Machine-learning estimates, not calculations

Crystal & Theory & Remark & Ideal work of separation [J/m2] \\
\hline
silver thiophosphate (010) (Pmn2$_1$) deposited on yttrium oxyfluoride (0001) (R-3m) & surrogate r2SCAN+rVV10 & - & 0.38 \\
bismuth trifluoride (100) (Pnma) deposited on silver(III) oxide (110) (Fdd2) & surrogate r2SCAN+rVV10 & - & 0.81 \\
LaRu$_2$ (111) (Fd-3m) deposited on Ti$_2$GaN (0001) (P6$_3$/mmc) & surrogate r2SCAN+rVV10 & - & 3.06 \\
Ag$_3$Sn (100) (Pmmn) deposited on Hf$_3$Si$_2$ (111) (P4/mbm) & surrogate r2SCAN+rVV10 & - & 2.67 \\
SrSi$_6$N$_8$ (100) (Imm2) deposited on tin dioxide (100) (P4$_2$/mnm) & surrogate r2SCAN+rVV10 & - & 3.33 \\
Pm-3m KHgF3(100) on Pca21 ZrO2(100) & surrogate r2SCAN+rVV10 & - & 1.76 \\
Ce(111) on Sr-ended SrVO3(001) (cubic perovskite structure) & surrogate r2SCAN+rVV10 & this method has passed no lab check, and failed one on pairs that react & 1.53 \\
gold (001) on a calcium titanate (100) (orthorhombic perovskite structure) substrate & surrogate r2SCAN+rVV10 & this method failed a lab check: a work of adhesion's change between two substrates & 0.77 \\
I-42m Cu2ZnGeS4(001) on 4H SiC(11-20) & surrogate r2SCAN+rVV10 & - & 1.4 \\
Cu$_6$Sn$_5$ (001) (C2/c) deposited on zinc gallium selenide (100) (I-4) & surrogate r2SCAN+rVV10 & this method failed a lab check: work of separation & 0.66 \\
P42/mnm MgF2(100) on I-42d CdSnAs2(101) & surrogate r2SCAN+rVV10 & - & 0.29 \\
niobium (110) on a Si-terminated titanium silicon carbide (0001) (312 MAX structure) substrate & surrogate r2SCAN+rVV10 & this method has passed no lab check, and failed one on pairs that react & 4.74 \\
sodium arsenide (0001) (P6$_3$/mmc) deposited on titanium cobalt antimonide (110) (F-43m) & surrogate r2SCAN+rVV10 & - & 0.95 \\
TmAu (111) (Pm-3m) deposited on lithium arsenide (0001) (P6$_3$/mmc) & surrogate r2SCAN+rVV10 & this method failed a lab check: work of separation & 1.2 \\
niobium gallium carbide (10-10) (P6$_3$/mmc) deposited on cobalt disilicide (110) (Fm-3m) & surrogate r2SCAN+rVV10 & - & 2.34 \\
tantalum phosphide (101) (I4$_1$md) deposited on nickel antimonide (10-10) (P6$_3$/mmc) & surrogate r2SCAN+rVV10 & - & 1.58 \\
lead (100) (Fm-3m) deposited on AlInAs$_2$ (100) (P-4m2) [zincblende (110)] & surrogate r2SCAN+rVV10 & this method failed a lab check: work of separation & 0.7 \\
niobium (110) (Im-3m) deposited on thorium silicate (110) (I4$_1$/amd) & surrogate r2SCAN+rVV10 & this method failed a lab check: work of separation & 1.73 \\
argon (110) (Fm-3m) deposited on RbTmO$_2$ (10-14) (R-3m) & surrogate r2SCAN+rVV10 & - & 0.13 \\
calcium cyanamide (01-12) (R-3m) deposited on hafnium oxide (100) (P4$_2$/nmc) & surrogate r2SCAN+rVV10 & - & 2 \\
YNiBi (110) (F-43m) deposited on palladium sulfide (110) (P4$_2$/m) & surrogate r2SCAN+rVV10 & - & 1.95 \\
Fm-3m Co(110) on F-43m BAs(110) & surrogate r2SCAN+rVV10 & this method failed a lab check: work of separation & 3.26 \\
I4/mcm Hf2Ge(112) on Pnma Pd3B(010) & surrogate r2SCAN+rVV10 & - & 4.35 \\
hafnium carbide (100) (Fm-3m) deposited on Si$_2$CN$_4$ (100) (Aea2) & surrogate r2SCAN+rVV10 & this method failed a lab check: work of separation & 2.19 \\